Task: estimate the ML model of the study of adsorption in HSE06 (starting from r2SCAN's structures) result for the (110) surface of AgAlTe2 in I-42d.
Answer: ΔE$_{ads}$(CO) at the HSE06 level -0.40 eV

Task: estimate the ML-RPBE result for the (001) face of In1 Rh6 Sc1 in P4/mmm, #123.
Answer: DFT (RPBE) adsorption energy for H* -0.47 eV

Q: What does ML-RPBE give for the (001) surface of PdIn3As2Se2 in P-4m2?
A: The *CO adsorption energy ΔE from RPBE is -0.25 eV.

Task: estimate the ML model of the study of adsorption in HSE06 (starting from r2SCAN's structures) result for the (10$\bar{1}$7) face of Fe3 N1 Zn1 in R$\bar{3}$m, #166.
Answer: DFT-HSE06 adsorption energy of atomic hydrogen -0.79 eV

Task: estimate the ML-r²SCAN result for the (010) surface of Tl2VSe4 in Cm.
Answer: E$_{ads}$ of NH$_3$ (r2SCAN) -0.66 eV

Task: estimate the ML-r²SCAN result for the (20$\bar{1}$) face of Al2 Mn2 N1 Th2 in C2/m, #12.
Answer: E$_{ad}$ of S using r²SCAN -3.00 eV

Q: What does ML-RPBE give for the (001) face of Ga4 Th1 in Imma, #74?
A: The DFT (RPBE) adsorption energy for O* is -0.87 eV.

Q: What does ML-RPBE give for the (111) face of Re1 Sc1 Zn4 in F$\bar{4}$3m, #216?
A: The DFT (RPBE) adsorption energy for O* is -1.17 eV.